cubic Gd2O3 (110) on trigonal SiO2 (10-10) | ML-r²SCAN+rVV10 with HSE06 band edges (remark: 4f levels left out) | Ev(Gd2O3) - Ev(SiO2) 1.09 eV
amorphous Ge17S29Te54 | ML-r²SCAN+rVV10 (remark: a learned potential made the glass) | volumetric mass density 4.61 g/cc